Surrogate-model predictions

[ML-predicted r²SCAN+rVV10] Fm-3m AcH2(111) on Fddd Sc2S3(001) (remark: this method failed a lab check: work of separation): ideal work of separation = 1.15 J/m2
[ML-predicted r²SCAN+rVV10] Pm-3m KMgH3(110) on Pnma Bi2S3(100): ideal work of separation = 0.48 J/m2